Surrogate-model predictions

At the ML-r2SCAN+rVV10 level, Ca(111) on Ru-ended RuSi(111) (caesium chloride structure) (remark: this method has passed no lab check, and failed one on pairs that react) shows an interfacial work of separation of 2.7 J m-2. At the ML-r2SCAN+rVV10 level, Rb2Te(110) with a Cu2GeTe3(010) overlayer (remark: this method failed a lab check: work of separation) shows an interfacial work of separation of 0.45 J m-2. At the ML-r2SCAN+rVV10 level, TeO3(01-12) with a CaBr2(100) overlayer shows an interfacial work of separation of 1.02 J m-2. At the ML-r2SCAN+rVV10 level, tetragonal BaTiO3(100) with a MoSi2(001) overlayer (remark: this method failed a lab check: work of separation) shows an interfacial work of separation of 1.65 J m-2. At the ML-r2SCAN+rVV10 level, the interface between Ce(111) and NaTaO3(001) (remark: this method failed a lab check: a work of adhesion's change between two substrates) shows an interfacial work of separation of 1.82 J m-2. At the ML-r2SCAN+rVV10 level, Fm-3m SrS(100) on Fm-3m CaO(100) shows an interfacial work of separation of 0.47 J m-2. At the ML-r2SCAN+rVV10 level, Nb2AlC(0001) with a Pt2Si(101) overlayer shows an interfacial work of separation of 4.26 J m-2. According to ML-r2SCAN+rVV10, Sr3P2O8(0001) with a RuTe2(111) overlayer has an interfacial work of separation of 0.39 J m-2. According to ML-r2SCAN+rVV10, Ti9Se2(010) with an InTe(100) overlayer has an interfacial work of separation of 1.42 J m-2. According to ML-r2SCAN+rVV10, SrSnO3(001) with a Co2AlSi2(11-20) overlayer (remark: this method failed a lab check: work of separation) has an interfacial work of separation of 1.88 J m-2. At the ML-r2SCAN+rVV10 level, P63/mmc Pm(0001) on R-3m Y2C(0001) shows an interfacial work of separation of 2 J m-2. According to ML-r2SCAN+rVV10, GeSe(001) with a Rh(110) overlayer (remark: this method failed a lab check: work of separation) has an interfacial work of separation of 2.63 J m-2. According to ML-r2SCAN+rVV10, B6O(01-12) with a Mo2GaC(0001) overlayer (remark: this method failed a lab check: work of separation) has an interfacial work of separation of 4.09 J m-2. At the ML-r2SCAN+rVV10 level, Im-3m Mo(111) on Pm-3m MgAu(100) shows an interfacial work of separation of 3.12 J m-2. According to ML-r2SCAN+rVV10, R-3m KTbS2(0001) on Pm-3m SrZrO3(100) has an interfacial work of separation of 0.42 J m-2. At the ML-r2SCAN+rVV10 level, ScAl3(111) with an YSi(010) overlayer shows an interfacial work of separation of 1.81 J m-2.